# Learned estimates of DFT results for real and hypothetical materials

monoclinic CdNbSi2O7 (C2, No. 5) / ML-DFT-r2SCAN / elastic stiffness C33 253 GPa
monoclinic La3Al4Ge2Bi2As4 (Cm, No. 8) / ML-DFT-r2SCAN / ρ 5.94 g cm⁻³
A-neodymium sesquioxide, ruthenium replacing neodymium, in the growth that favours it most / ML-r²SCAN with HSE06 band edges (remark: further charges may be stable) / E_form at the VBM (q = +2) -1.21 eV
rhombohedral magnesium titanate (R-3c, No. 167) / ML-DFT-r2SCAN / elastic stiffness C11 388 GPa
tetragonal Mg4AuAl2 (I4/mmm, No. 139) / ML-DFT-r2SCAN / imaginary part of the interband dielectric function at 5 eV 2.04
tetragonal RbCeSnSe4 (P4/nbm, No. 125) / ML-DFT-r2SCAN / atomization energy per atom 3.92 eV atom⁻¹
orthorhombic TlAgTe(001) on tetragonal calcium molybdate (101) / ML-r²SCAN+rVV10 / shortest nearest-neighbour distance across the interface 2.46 angstrom
Fm-3m CaS(100) on Fm-3m NaBr(100), fit 3 / ML-r²SCAN+rVV10 / interfacial dipole energy -0.01 eV
monoclinic Rb3Na5Dy2P2O12 (Pm, No. 6) / ML-r²SCAN shifted to the HSE06 gap / long-wavelength index of refraction 1.64
orthorhombic Li2Au3Bi5 (Ibam, No. 72) / ML-r²SCAN+rVV10 / electronic DOS g(E_F) 0.344 per eV per atom
hexagonal La3MnSnSbS9 (P63, No. 173) / ML-DFT-r2SCAN / vibrational contribution to the free energy at 298 K -21 meV/atom
monoclinic LiFeHAsO3 (C2, No. 5) / ML-r²SCAN+rVV10 and r²SCAN / maximum thin-film energy harvesting figure of merit 2.06 GPa
tetragonal YVPt6 (P4/mmm, No. 123) / ML-DFT-r2SCAN / intensity reflection coefficient at 450 nm 61.1 %
Zr2WSe3O16 (C2) / ML-DFT-HSE06 / n 1.79
tetragonal Rb5InGe3Br14 (I41md, No. 109) / ML-r²SCAN+rVV10 and r²SCAN / polaron mass for holes 0.53 m_0
monoclinic MgCo18AgW4 (P2/m, No. 10) / ML-DFT-r2SCAN / elastic stiffness C12 152 GPa
monoclinic BiRuO3 (P21/c, No. 14) / ML-DFT-r2SCAN / energy advantage of parallel spin alignment over the best alternative arrangement -11 meV per magnetic atom
tetragonal YCr2Fe2MoPt9 (P4/mmm, No. 123) / ML-DFT-r2SCAN / volume dependence of the magnetic moment, ∂ln m/∂ln V 0.61
hexagonal TiV6P4 (P-6m2, No. 187) / ML-DFT-r2SCAN / maximum Drude plasma frequency 2.37 eV
triclinic Ca3Al3TaGe2O14 (P-1, No. 2) / ML-DFT-r2SCAN / bulk modulus −V(∂P/∂V) 106 GPa
tetragonal Sc4ZrCo (P4/mmm, No. 123) / ML-DFT-r2SCAN / elastic stiffness C33 90 GPa
Gd2V3Ga4 (P21/c) / ML-DFT-r2SCAN / resistivity–mean free path product (ρλ) 38.6 ×10⁻¹⁶ Ω m²
trigonal Nb2MoO2Se4 (P3m1, No. 156) / ML-r²SCAN shifted to the HSE06 gap + spin-orbit coupling / long-wavelength index of refraction 3.52